Estimated by a model fitted to DFT

* 4H-CSi, Zn(C)-Zr(Si): ML-HSE06 (remark: shallow levels aren't counted) transition level above valence band (+2/+1) 0.13 eV
* cubic Sc2O3 in Ia-3, La on Sc's site next to interstitial Cl: ML-predicted HSE06 binding energy (positive if they attract) (between neutral defects) 0.38 eV
* sapphire (Al2O3), Na(Al)-Co(i): ML-predicted HSE06 (remark: shallow levels aren't counted) transition level above valence band (+1/0) 1.75 eV
* monoclinic HfO2 in P21/c, I on O's site next to interstitial O: ML-HSE06 (remark: shallow levels aren't counted) transition level above valence band (+5/+3) 0.36 eV